Estimated by a model fitted to DFT

[surrogate HSE06] hexagonal GaN, Ga atom at an interstitial site next to interstitial Li: pair binding energy at total charge +4 = -1.02 eV
[estimated HSE06] hexagonal GeO2, Se_O-W_Ge complex: energy lowering upon pairing, Se_O(0) + W_Ge(+2) → Se_O–W_Ge(+2) = 0.37 eV
[ML-HSE06] beta-Ga2O3, one Ag atom in place of a host Ga atom and a single Cd atom replacing Ga side by side: binding energy evaluated at the host's own trapped hole's level = 0.08 eV
[surrogate HSE06] Hf0.5Zr0.5O2 in hafnia's polar orthorhombic form, with Hf and Zr in alternate (001) planes, Be_Hf-Ge_Zr complex: fixed-charge binding energy for Be_Hf(0) + Ge_Zr(0) → Be_Hf–Ge_Zr(0) = 0.77 eV
[surrogate HSE06] w-AlN, 1NN complex of Mn substituting for Al with a single Sn atom replacing Al: association energy for Mn_Al(0) + Sn_Al(+1) → Mn_Al–Sn_Al(+1) = 0.09 eV
[ML-HSE06] monoclinic HfO2, N occupying one O site next to N occupying one O site: binding energy (positive if they attract) (N_O(+2) + N_O(+4) → N_O–N_O(+6)) = 1.37 eV
[surrogate HSE06] diamond cubic Si, 1NN complex of the Co interstitial with one N atom in place of a host Si atom: pair binding energy at total charge 0 = 1.57 eV
[surrogate HSE06] bulk 2H-MoS2, Zr_Mo-N_i complex: binding energy (positive if they attract) (Zr_Mo(-2) + N_i(+1) + h⁺ → Zr_Mo–N_i(0)) = 1.36 eV